Estimates for ideal, clean interfaces

RuAl(110) [Pm$\bar{3}$m] deposited on AcH$_2$(111) [Fm$\bar{3}$m] was studied in ML-predicted r²SCAN+rVV10, where its ideal work of separation (W$_{sep}$) equals 2.43 J/m².
Within ML-predicted r²SCAN+rVV10, TiO(201) [C2/m] deposited on CuAl(11$\bar{2}$) [C2/m] is found to have an ideal work of separation (W$_{sep}$) of 2.23 J/m².
Within ML-predicted r²SCAN+rVV10, PtSb(10$\bar{1}$0) [P6$_3$/mmc] deposited on La(111) [Fm$\bar{3}$m] is found to have an ideal work of separation (W$_{sep}$) of 2.55 J/m².
Zr$_5$Si$_3$(10$\bar{1}$1) [P6$_3$/mcm] deposited on CdS(110) [F$\bar{4}$3m] was studied in ML-predicted r²SCAN+rVV10 (remark: this method failed a lab check: work of separation), where its ideal work of separation (W$_{sep}$) equals 2.18 J/m².